Neural-network predictions for possibly hypothetical materials

1. tetragonal NbTi₂Al (P4₂/mmc, tetragonal): ML-r2SCAN bulk modulus K 129 GPa
2. rhombohedral FeRhO₃ (R3m, rhombohedral), vanadium-on-rhodium substitution: ML-r2SCAN with HSE06 band edges (remark: further charges may be stable) (+1/0) donor level above the valence band 1.35 eV